Learned estimates of DFT results for known or invented materials.

Calculations on tetragonal Al<sub>4</sub>Ca<sub>2</sub>GaGe<sub>2</sub> (I4/mmm, No. 139) with ML-r2SCAN yield an elastic constant C<sub>11</sub> of 115 GPa.
Calculations on IrCoS4 (P21/c) with ML-r2SCAN yield an elastic constant C<sub>11</sub> of 273 GPa.
Calculations on monoclinic Fe<sub>5</sub>Mo<sub>5</sub>Pd<sub>4</sub>Pt<sub>6</sub> (P2<sub>1</sub>, No. 4) with ML-r2SCAN yield an elastic constant C<sub>11</sub> of 360 GPa.
Calculations on trigonal Ba<sub>3</sub>Ca<sub>11</sub>Ge<sub>10</sub>Si<sub>10</sub>Zn<sub>6</sub> (P-3m1, No. 164) with ML-r2SCAN yield an elastic constant C<sub>11</sub> of 129 GPa.
With ML-r2SCAN, we obtain for tetragonal AuNb<sub>2</sub>Ni<sub>9</sub> (P4/mmm, No. 123) an elastic constant C<sub>11</sub> of 305 GPa.
Calculations on Pr3Zn2Ge4 (C2/m) with ML-r2SCAN yield an elastic constant C<sub>11</sub> of 149 GPa.
With ML-r2SCAN, we obtain for tetragonal B<sub>2</sub>Cu<sub>3</sub>Ga<sub>5</sub>S<sub>6</sub> (P4/mmm, No. 123) an elastic constant C<sub>11</sub> of 129 GPa.
Calculations on Li6Tb2Cd12Te15Se3 (I-4c2) with ML-r2SCAN+rVV10 yield an elastic constant C<sub>11</sub> of 54 GPa.
With ML-r2SCAN, we obtain for orthorhombic GaP<sub>2</sub>Se<sub>8</sub>V<sub>2</sub> (Imm2, No. 44) an elastic constant C<sub>11</sub> of 78 GPa.
With ML-r2SCAN+rVV10, we obtain for monoclinic S<sub>3</sub>Sc<sub>4</sub>Se<sub>4</sub> (C2/m, No. 12) an elastic constant C<sub>11</sub> of 99 GPa.
Calculations on trigonal Co<sub>6</sub>Ga<sub>12</sub>GeSc<sub>12</sub>Si<sub>2</sub>Sn<sub>3</sub> (P-3m1, No. 164) with ML-r2SCAN yield an elastic constant C<sub>11</sub> of 196 GPa.
Calculations on tetragonal AlAsS<sub>4</sub> (P-42c, No. 112) with ML-r2SCAN+rVV10 and r2SCAN yield an elastic constant C<sub>11</sub> of 60 GPa.
With ML-r2SCAN, we obtain for Sr2CrCu3Ge4 (P-4m2) an elastic constant C<sub>11</sub> of 132 GPa.
Calculations on monoclinic As<sub>3</sub>MnS<sub>2</sub>Sc<sub>6</sub> (C2/m, No. 12) with ML-r2SCAN yield an elastic constant C<sub>11</sub> of 166 GPa.
With ML-r2SCAN+U, we obtain for monoclinic BiFO<sub>3</sub>V (P2<sub>1</sub>/c, No. 14) an elastic constant C<sub>11</sub> of 113 GPa.
With ML-r2SCAN, we obtain for LaZn9FeCo2Pd3 (C2/m) an elastic constant C<sub>11</sub> of 171 GPa.
Calculations on CuRuS4 (C2/c) with ML-r2SCAN+rVV10 yield an elastic constant C<sub>11</sub> of 161 GPa.
With ML-r2SCAN, we obtain for triclinic AuGaMg<sub>2</sub>Se<sub>4</sub> (P1, No. 1) an elastic constant C<sub>11</sub> of 78 GPa.
Calculations on rhombohedral Cl<sub>2</sub>CuFeO<sub>5</sub>Te<sub>2</sub> (R-3m, No. 166) with ML-r2SCAN yield an elastic constant C<sub>11</sub> of 94 GPa.
With ML-r2SCAN, we obtain for orthorhombic MgV<sub>3</sub> (Cmcm, No. 63) an elastic constant C<sub>11</sub> of 165 GPa.
With ML-r2SCAN, we obtain for Er3Cu4Ge4 (Immm) an elastic constant C<sub>11</sub> of 207 GPa.
Calculations on hexagonal potassium arsenide (P6<sub>3</sub>/mmc, No. 194) with ML-r2SCAN+rVV10 yield an elastic constant C<sub>11</sub> of 28 GPa.
With ML-r2SCAN+U, we obtain for triclinic Al<sub>4</sub>CdO<sub>20</sub>P<sub>2</sub>PdTi<sub>2</sub> (P1, No. 1) an elastic constant C<sub>11</sub> of 231 GPa.
Calculations on tetragonal Au<sub>2</sub>P<sub>6</sub>Si<sub>3</sub>Sn<sub>2</sub> (I-42m, No. 121) with ML-r2SCAN+rVV10 yield an elastic constant C<sub>11</sub> of 144 GPa.